formula, method, remark, result
Al0.3125Ga0.6875As0.875P0.125–Al0.6875Ga0.3125As0.3125P0.6875 heterointerface on Ge(001), ML-HSE06 with spin–orbit coupling, this method failed a lab check, CBO (Al0.6875Ga0.3125As0.3125P0.6875 relative to Al0.3125Ga0.6875As0.875P0.125) -0.4 eV
ZnCdS (50% Zn)–Al0.25Ga0.75As0.0625P0.9375 heterointerface on GaAs(001), ML-HSE06 with spin–orbit coupling, this method failed a lab check, CBO (Al0.25Ga0.75As0.0625P0.9375 relative to Zn0.5Cd0.5S) 0.3 eV
MgSTe (37.5% Te)–In0.6875Ga0.3125As0.4375P0.5625 heterointerface on InP(110), ML-HSE06 with spin–orbit coupling, this method failed a lab check, CBO (In0.6875Ga0.3125As0.4375P0.5625 relative to MgS0.625Te0.375) -1.1 eV
In0.75Ga0.25As0.75Sb0.25–GaAsSb (68.75% Sb) heterointerface on InAs(001), ML-HSE06 with spin–orbit coupling, this method failed a lab check, CBO (GaAs0.3125Sb0.6875 relative to In0.75Ga0.25As0.75Sb0.25) 0.5 eV
Si0.53125Ge0.46875/InP on GaAs(110), ML-HSE06 with spin–orbit coupling, this method failed a lab check, CBO (InP relative to Si0.53125Ge0.46875) 0.1 eV
In0.1875Al0.8125As0.9375Sb0.0625/Al0.1875Ga0.8125As on Al0.6875Ga0.3125As(001), ML-HSE06 with spin–orbit coupling, this method failed a lab check, CBO (Al0.1875Ga0.8125As relative to In0.1875Al0.8125As0.9375Sb0.0625) 0.0 eV
Si0.53125Ge0.46875/Si0.75Ge0.25 on InP(001), ML-HSE06 with spin–orbit coupling, this method failed a lab check, CBO (Si0.75Ge0.25 relative to Si0.53125Ge0.46875) -0.1 eV
InAs0.3125P0.6875/GaP on InAs(001), ML-HSE06 with spin–orbit coupling, this method failed a lab check, CBO (GaP relative to InAs0.3125P0.6875) 0.0 eV
Al0.8125Ga0.1875As0.6875P0.3125–AlGaAs (6.25% Al) heterointerface on In0.5625Ga0.4375P(001), ML-HSE06 with spin–orbit coupling, this method failed a lab check, CBO (Al0.0625Ga0.9375As relative to Al0.8125Ga0.1875As0.6875P0.3125) 0.0 eV
In0.4375Al0.5625As0.75P0.25/GaAs on Si(001), ML-HSE06 with spin–orbit coupling, this method failed a lab check, CBO (GaAs relative to In0.4375Al0.5625As0.75P0.25) 0.1 eV
InAs–Hg0.4375Zn0.25Mg0.3125Se heterointerface on InP(110), ML-HSE06 with spin–orbit coupling, this method failed a lab check, CBO (Hg0.4375Zn0.25Mg0.3125Se relative to InAs) 0.1 eV
InAs0.9375Sb0.0625/In0.875Al0.125As0.5625Sb0.4375 on InP(001), ML-HSE06 with spin–orbit coupling, this method failed a lab check, CBO (In0.875Al0.125As0.5625Sb0.4375 relative to InAs0.9375Sb0.0625) 0.4 eV